According to an ML model of a dielectric-dependent hybrid with spin–orbit coupling, BiScO3/Ca0.5Pb0.5SnO3 on BaTiO3(001) (remark: this method failed a lab check) has an electron barrier from the first layer into the second of -0.25 eV.
According to an ML model of a dielectric-dependent hybrid with spin–orbit coupling, a LaGaO<sub>3</sub>/K<sub>0.5</sub>Na<sub>0.5</sub>Nb<sub>0.5</sub>Sb<sub>0.5</sub>O<sub>3</sub> heterostructure, pseudomorphic on AgTaO<sub>3</sub>(001) (remark: this method failed a lab check) has an electron barrier from the first layer into the second of -1.19 eV.
At the ML model of a dielectric-dependent hybrid with spin–orbit coupling level, a β-Ga<sub>2</sub>O<sub>3</sub>/β-Al<sub>0.25</sub>Ga<sub>1.75</sub>O<sub>3</sub> heterostructure, pseudomorphic on β-Ga<sub>2</sub>O<sub>3</sub>(−201) (remark: this method failed a lab check) shows an electron barrier from the first layer into the second of 0.17 eV.
According to an ML model of a dielectric-dependent hybrid with spin–orbit coupling, a β-Al<sub>0.25</sub>Ga<sub>1.75</sub>O<sub>3</sub>/β-Al<sub>0.5</sub>In<sub>0.5</sub>GaO<sub>3</sub> heterostructure, pseudomorphic on β-Al<sub>0.5</sub>In<sub>0.5</sub>GaO<sub>3</sub>(010) (remark: this method failed a lab check) has an electron barrier from the first layer into the second of -0.21 eV.
According to an ML model of a dielectric-dependent hybrid with spin–orbit coupling, a KNbO<sub>3</sub>/Sr<sub>0.5</sub>Pb<sub>0.5</sub>TiO<sub>3</sub> heterostructure, pseudomorphic on LaGaO<sub>3</sub>(001) (remark: this method failed a lab check) has an electron barrier from the first layer into the second of 0.69 eV.
According to an ML model of a dielectric-dependent hybrid with spin–orbit coupling, LaAlO3/PbZr0.25Ge0.75O3 on SrTiO3(001) (remark: this method failed a lab check) has an electron barrier from the first layer into the second of -1.44 eV.
According to an ML model of a dielectric-dependent hybrid with spin–orbit coupling, a K<sub>0.5</sub>Ag<sub>0.5</sub>TaO<sub>3</sub>/CaZr<sub>0.75</sub>Ti<sub>0.25</sub>O<sub>3</sub> heterostructure, pseudomorphic on Y<sub>0.5</sub>Bi<sub>0.5</sub>Al<sub>0.25</sub>Sc<sub>0.75</sub>O<sub>3</sub>(001) (remark: this method failed a lab check) has an electron barrier from the first layer into the second of 0.93 eV.
At the ML model of a dielectric-dependent hybrid with spin–orbit coupling level, a Ba<sub>0.5</sub>Sr<sub>0.5</sub>TiO<sub>3</sub>/PbTiO<sub>3</sub> heterostructure, pseudomorphic on Ba<sub>0.5</sub>Sr<sub>0.5</sub>TiO<sub>3</sub>(001) (remark: this method failed a lab check) shows an electron barrier from the first layer into the second of 0.01 eV.
At the ML model of a dielectric-dependent hybrid with spin–orbit coupling level, a β-AlGaO<sub>3</sub>/β-Al<sub>1.5</sub>In<sub>0.5</sub>O<sub>3</sub> heterostructure, pseudomorphic on β-Al<sub>0.25</sub>Ga<sub>1.75</sub>O<sub>3</sub>(010) (remark: this method failed a lab check) shows an electron barrier from the first layer into the second of -0.34 eV.
According to an ML model of a dielectric-dependent hybrid with spin–orbit coupling, a β-AlLu<sub>0.5</sub>Ga<sub>0.5</sub>O<sub>3</sub>/β-Ga<sub>2</sub>O<sub>3</sub> heterostructure, pseudomorphic on β-Al<sub>1.25</sub>Ga<sub>0.75</sub>O<sub>3</sub>(001) (remark: this method failed a lab check) has an electron barrier from the first layer into the second of -1.36 eV.
At the ML model of a dielectric-dependent hybrid with spin–orbit coupling level, a KTaO<sub>3</sub>/SrSn<sub>0.5</sub>Ti<sub>0.5</sub>O<sub>3</sub> heterostructure, pseudomorphic on La<sub>0.5</sub>Y<sub>0.5</sub>Al<sub>0.25</sub>Lu<sub>0.75</sub>O<sub>3</sub>(001) (remark: this method failed a lab check) shows an electron barrier from the first layer into the second of 1.17 eV.
According to an ML model of a dielectric-dependent hybrid with spin–orbit coupling, a β-Al<sub>0.5</sub>Ga<sub>1.5</sub>O<sub>3</sub>/β-AlIn<sub>0.5</sub>Ga<sub>0.5</sub>O<sub>3</sub> heterostructure, pseudomorphic on β-Ga<sub>2</sub>O<sub>3</sub>(−201) (remark: this method failed a lab check) has an electron barrier from the first layer into the second of -0.04 eV.
At the ML model of a dielectric-dependent hybrid with spin–orbit coupling level, K0.5Ag0.5TaO3/NaTa0.5Sb0.5O3 on BaZr0.75Sn0.25O3(001) (remark: this method failed a lab check) shows an electron barrier from the first layer into the second of 0.24 eV.
At the ML model of a dielectric-dependent hybrid with spin–orbit coupling level, a CaHfO<sub>3</sub>/NaSbO<sub>3</sub> heterostructure, pseudomorphic on Ca<sub>0.5</sub>Pb<sub>0.5</sub>Zr<sub>0.5</sub>Ge<sub>0.5</sub>O<sub>3</sub>(001) (remark: this method failed a lab check) shows an electron barrier from the first layer into the second of -4.02 eV.
At the ML model of a dielectric-dependent hybrid with spin–orbit coupling level, Ca0.5Pb0.5Zr0.75Sn0.25O3/BaSnO3 on BaZrO3(001) (remark: this method failed a lab check) shows an electron barrier from the first layer into the second of -2.78 eV.
At the ML model of a dielectric-dependent hybrid with spin–orbit coupling level, a K<sub>0.5</sub>Ag<sub>0.5</sub>NbO<sub>3</sub>/KTaO<sub>3</sub> heterostructure, pseudomorphic on La<sub>0.5</sub>Bi<sub>0.5</sub>GaO<sub>3</sub>(001) (remark: this method failed a lab check) shows an electron barrier from the first layer into the second of 0.60 eV.
At the ML model of a dielectric-dependent hybrid with spin–orbit coupling level, a PbTiO<sub>3</sub>/AgTa<sub>0.5</sub>Sb<sub>0.5</sub>O<sub>3</sub> heterostructure, pseudomorphic on PbHf<sub>0.75</sub>Ti<sub>0.25</sub>O<sub>3</sub>(001) (remark: this method failed a lab check) shows an electron barrier from the first layer into the second of 0.57 eV.
According to an ML model of a dielectric-dependent hybrid with spin–orbit coupling, β-Al0.5In0.25Ga1.25O3/β-Al0.75In0.25GaO3 on β-Al0.25Ga1.75O3(001) (remark: this method failed a lab check) has an electron barrier from the first layer into the second of 0.25 eV.
According to an ML model of a dielectric-dependent hybrid with spin–orbit coupling, a β-In<sub>0.25</sub>Ga<sub>1.75</sub>O<sub>3</sub>/β-Al<sub>1.25</sub>In<sub>0.25</sub>Ga<sub>0.5</sub>O<sub>3</sub> heterostructure, pseudomorphic on β-Ga<sub>2</sub>O<sub>3</sub>(−201) (remark: this method failed a lab check) has an electron barrier from the first layer into the second of 0.80 eV.
At the ML model of a dielectric-dependent hybrid with spin–orbit coupling level, a PbZr<sub>0.25</sub>Ge<sub>0.75</sub>O<sub>3</sub>/CaZrO<sub>3</sub> heterostructure, pseudomorphic on PbHf<sub>0.25</sub>Sn<sub>0.75</sub>O<sub>3</sub>(001) (remark: this method failed a lab check) shows an electron barrier from the first layer into the second of 1.93 eV.
At the ML model of a dielectric-dependent hybrid with spin–orbit coupling level, a PbSnO<sub>3</sub>/Ba<sub>0.5</sub>Sr<sub>0.5</sub>TiO<sub>3</sub> heterostructure, pseudomorphic on LaScO<sub>3</sub>(001) (remark: this method failed a lab check) shows an electron barrier from the first layer into the second of -0.11 eV.
According to an ML model of a dielectric-dependent hybrid with spin–orbit coupling, a β-Al<sub>0.75</sub>Ga<sub>1.25</sub>O<sub>3</sub>/β-Al<sub>0.5</sub>In<sub>0.5</sub>GaO<sub>3</sub> heterostructure, pseudomorphic on β-Al<sub>0.5</sub>Ga<sub>1.5</sub>O<sub>3</sub>(001) (remark: this method failed a lab check) has an electron barrier from the first layer into the second of -0.74 eV.
According to an ML model of a dielectric-dependent hybrid with spin–orbit coupling, a β-Al<sub>0.25</sub>Ga<sub>1.75</sub>O<sub>3</sub>/β-Al<sub>1.25</sub>In<sub>0.25</sub>Ga<sub>0.5</sub>O<sub>3</sub> heterostructure, pseudomorphic on β-Al<sub>1.5</sub>In<sub>0.5</sub>O<sub>3</sub>(010) (remark: this method failed a lab check) has an electron barrier from the first layer into the second of 0.49 eV.
According to an ML model of a dielectric-dependent hybrid with spin–orbit coupling, a β-AlIn<sub>0.25</sub>Ga<sub>0.75</sub>O<sub>3</sub>/β-AlIn<sub>0.5</sub>Ga<sub>0.5</sub>O<sub>3</sub> heterostructure, pseudomorphic on β-In<sub>0.25</sub>Ga<sub>1.75</sub>O<sub>3</sub>(−201) (remark: this method failed a lab check) has an electron barrier from the first layer into the second of -0.23 eV.